# Surrogate-model predictions for possibly hypothetical materials

When amorphous NiYFeB (atomic ratio Ni:Y:Fe:B = 44:17:10:29) is calculated with ML-r²SCAN (remark: a learned potential made the glass), the density is 6.74 g/cm³.
We ran ML-r2SCAN+rVV10 with HSE06 band edges on the NbN(100)/monolayer PtS2 contact (remark: this method failed a lab check) and found that its electron barrier is 0.89 eV.